Estimated by a model fitted to DFT

{"formula": "Fdd2 PtF4(110) on P63/mmc TlInS2(0001)", "xc": "ML-predicted r2SCAN+rVV10", "interface separation energy [J/m^2]": 1.36}
{"formula": "Fm-3m RbI(100) on Fm-3m AgCl(100)", "xc": "ML-predicted r2SCAN+rVV10", "interface separation energy [J/m^2]": 0.37}
{"formula": "MgMoN2(0001)/Ge2ON2(100) interface", "xc": "ML-predicted r2SCAN+rVV10", "interface separation energy [J/m^2]": 3.23}
{"formula": "Ta3B2(110)/orthorhombic cesium lead bromide (010) interface", "xc": "ML-predicted r2SCAN+rVV10", "remark": "this method failed a lab check: work of separation", "interface separation energy [J/m^2]": 1.76}
{"formula": "nickel germanide (001)/cadmium diphosphide (010) interface", "xc": "ML-predicted r2SCAN+rVV10", "remark": "this method failed a lab check: work of separation", "interface separation energy [J/m^2]": 1.62}
{"formula": "YB-terminated yttrium diboride (11−21) (aluminium diboride type)–copper(001) interface", "xc": "ML-predicted r2SCAN+rVV10", "remark": "this method has passed no lab check, and failed one on pairs that react", "work of interfacial separation per unit area [J/m^2]": 2.82}
{"formula": "copper(100)/hexagonal cadmium selenide (10-10) interface", "xc": "ML-predicted r2SCAN+rVV10", "remark": "this method failed a lab check: work of separation", "interface separation energy [J/m^2]": 1.23}
{"formula": "copper monotelluride (001)/GeAsSe(001) interface", "xc": "ML-predicted r2SCAN+rVV10", "remark": "this method failed a lab check: work of separation", "interface separation energy [J/m^2]": 0.26}